This document contains no calculations or measurements, only machine-learned estimates of what each named method would give. Some random noise has been added.

For B on the Si sublattice at the Si(111) face beneath a layer of CoSi (remark: an idealized interface), estimated r2SCAN gives the solute segregation energy (energy with the dopant at its preferred interface site less that with it in the semiconductor) as about -0.7 eV.
The short answer is that the estimated r2SCAN interface segregation energy (referenced to the dopant inside the semiconductor, negative if the best interface site attracts it) for the N_Si substitutional defect located at the Si(110)/HfN boundary (remark: an idealized interface) is -2.23 eV.
The entry for a single O interstitial at the boundary between SiGe(001) and a film of amorphous La0.9Ga0.1O1.5 (remark: an idealized interface; a learned potential made the glass) records the estimated r2SCAN interfacial segregation energy as -0.17 eV.
Entry for one Mo atom in an interstitial position at the buried interface of amorphous B0.9Hf0.1O1.55-covered Si(001) (remark: an idealized interface; a learned potential made the glass): estimated r2SCAN segregation energy (negative when the best interface site is more stable than a site inside the semiconductor) = about -0.22 eV.
The predicted dopant segregation energy (positive if the dopant prefers the semiconductor interior to every interface site) for a substitutional Te atom where amorphous Ga0.7La0.3O1.5 meets Si(001) (remark: an idealized interface; a learned potential made the glass), using estimated r2SCAN, is -0.8 eV.
